Surrogate-model predictions for materials that may not exist.

We ran ML-r²SCAN on PtSn3 [Cmcm] and found that its luminous transmittance T_lum for a 10 nm thin film is 15 %.